| formula | symmetry | system | theory | remark | result |
|---|---|---|---|---|---|
| Ba3AlO4Br | Pnma | at 300 K | ML-r2SCAN+rVV10 | - | monoisotopic lattice thermal conductivity 1.18 W/(m K) |
| tetragonal Ta2B (001)/cubic Mg3NF3 (100) interface | - | - | ML-r2SCAN+rVV10 | this method failed a lab check | work of separation per unit area 1.62 J m-2 |
| Sn2PtGa3 | Cm | - | ML-DFT (r2SCAN) | - | predicted band gap Eg 0.00 eV |
| orthorhombic Mg2SiO4 (010) on SiO2 (001) (P4_32_12) | - | - | ML-r2SCAN+rVV10 with HSE06 band edges | - | barrier height for holes going from Mg2SiO4 to SiO2 0.88 eV |